Estimated by a model fitted to DFT

{"compound": "Fm-3m CaF2(111)/R-3m NaLuS2(10-14) interface", "method": "ML-r²SCAN+rVV10", "work of separation (WoS) [J/m²]": 0.54}
{"compound": "Pm-3m TbHg(110)/Pnma Fe3C(010) interface", "method": "ML-r²SCAN+rVV10", "work of separation (WoS) [J/m²]": 3.16}
{"compound": "Fm-3m Pt(100)/Pm-3m VRh3(100) interface", "method": "ML-r²SCAN+rVV10", "work of separation (WoS) [J/m²]": 5.75}
{"compound": "P4_2/mnm CoGa3(001)/Pm-3m SrMg(110) interface", "method": "ML-r²SCAN+rVV10", "work of separation (WoS) [J/m²]": 2.09}
{"compound": "P6_3/mmc Ho(10-10)/Pm-3m Pd3Sn(100) interface", "method": "ML-r²SCAN+rVV10", "work of separation (WoS) [J/m²]": 4.22}
{"compound": "La(001) on top of pseudobrookite-structured Ta3N5(011)", "method": "ML-r²SCAN+rVV10", "remark": "this method failed its lab check", "interfacial cleavage energy [J/m²]": 2.52}
{"compound": "Pm-3m TbHg(110)/Pm-3n V3Si(110) interface", "method": "ML-r²SCAN+rVV10", "work of separation (WoS) [J/m²]": 3.18}
{"compound": "Ba(110) on MoB2(10−14) (rhombohedral MoB2 structure)", "method": "ML-r²SCAN+rVV10", "remark": "this method has passed no lab check, and failed one on pairs that react", "interfacial cleavage energy [J/m²]": 2.11}